Surrogate-model predictions

cubic RuAl(110) deposited on half-Heusler NbFeSb(110) was studied in ML-r²SCAN+rVV10 (remark: this method failed a lab check: work of separation), where its ideal work of separation (W_sep) equals 4.47 J/m^2.
monoclinic HfTe3(001) deposited on rhombohedral KSmS2(10-14) was studied in ML-r²SCAN+rVV10 (remark: this method failed a lab check: work of separation), where its ideal work of separation (W_sep) equals 0.37 J/m^2.
perovskite GdScO3(001) deposited on orthorhombic AgCuS(010) was studied in ML-r²SCAN+rVV10, where its ideal work of separation (W_sep) equals 0.99 J/m^2.
Within ML-r²SCAN+rVV10, hexagonal Ru(0001) deposited on trigonal AlPO4(0001) (remark: this method failed a lab check: work of separation) is found to have an ideal work of separation (W_sep) of 1.47 J/m^2.
tetragonal Zr2Ni(101) deposited on chalcopyrite CaGeN2(110) was studied in ML-r²SCAN+rVV10 (remark: this method failed a lab check: work of separation), where its ideal work of separation (W_sep) equals 2.93 J/m^2.
Within ML-r²SCAN+rVV10, I4/mcm Nb5Si3(100) on P-6m2 LiPd(10-10) is found to have an ideal work of separation (W_sep) of 3.31 J/m^2.
fcc Ag(100) deposited on cubic Cu3Au(100) was studied in ML-r²SCAN+rVV10, where its ideal work of separation (W_sep) equals 2.75 J/m^2.
Fm-3m HfC(100) on P-3m1 TiTe2(0001) was studied in ML-r²SCAN+rVV10, where its ideal work of separation (W_sep) equals 0.77 J/m^2.
hexagonal Cd(0001) deposited on trigonal Ti6O(0001) was studied in ML-r²SCAN+rVV10, where its ideal work of separation (W_sep) equals 2.79 J/m^2.
Within ML-r²SCAN+rVV10, C2/m CuAl(10-1) on Fm-3m AgCl(100) (remark: this method failed a lab check: work of separation) is found to have an ideal work of separation (W_sep) of 1.5 J/m^2.
Within ML-r²SCAN+rVV10, Fe(110) on an YSi(010) substrate (remark: this method has passed no lab check, and failed one on pairs that react) is found to have a separation work of 2.67 J/m^2.
Within ML-r²SCAN+rVV10, cubic Sr3SnO(100) deposited on rhombohedral Sb2Te2Se(0001) (remark: this method failed a lab check: work of separation) is found to have an ideal work of separation (W_sep) of 1.11 J/m^2.
Within ML-r²SCAN+rVV10, RuAl(110) on a rock salt-structured TaN(110) substrate (remark: this method has passed no lab check, and failed one on pairs that react) is found to have a separation work of 4.24 J/m^2.
Within ML-r²SCAN+rVV10, orthorhombic MgTi2O5(110) deposited on monoclinic YTaO4(001) is found to have an ideal work of separation (W_sep) of 1.34 J/m^2.
Within ML-r²SCAN+rVV10, hexagonal Si3N4(10-10) deposited on cubic PbS(111) is found to have an ideal work of separation (W_sep) of 2.18 J/m^2.
Within ML-r²SCAN+rVV10, cubic MgPd(110) deposited on cubic BP(100) (remark: this method failed a lab check: work of separation) is found to have an ideal work of separation (W_sep) of 2.59 J/m^2.
Fm-3m Co(111) on P63/mmc La(0001) was studied in ML-r²SCAN+rVV10, where its ideal work of separation (W_sep) equals 3.28 J/m^2.
Within ML-r²SCAN+rVV10, fcc Ag(110) deposited on orthorhombic CaTi2O4(001) is found to have an ideal work of separation (W_sep) of 1.47 J/m^2.
Within ML-r²SCAN+rVV10, Al3Sc(111) on a SnO2(100) substrate (remark: this method failed a lab check: a work of adhesion's change between two substrates) is found to have a separation work of 3.71 J/m^2.
tetragonal AgGaS2(101) deposited on hexagonal InN(11-20) was studied in ML-r²SCAN+rVV10, where its ideal work of separation (W_sep) equals 1.03 J/m^2.
P63/mmc AlTi4N3(0001) on Pm-3m BaNbO3(100) was studied in ML-r²SCAN+rVV10, where its ideal work of separation (W_sep) equals 2.85 J/m^2.
Within ML-r²SCAN+rVV10, I4/mmm HfH2(112) on I41/amd Sn(110) is found to have an ideal work of separation (W_sep) of 1.76 J/m^2.
Ir(001) on a NiGe(111) substrate was studied in ML-r²SCAN+rVV10 (remark: this method has passed no lab check, and failed one on pairs that react), where its separation work equals 4.33 J/m^2.
hexagonal CdS(10-10) deposited on rhombohedral CsICl2(01-12) was studied in ML-r²SCAN+rVV10, where its ideal work of separation (W_sep) equals 0.24 J/m^2.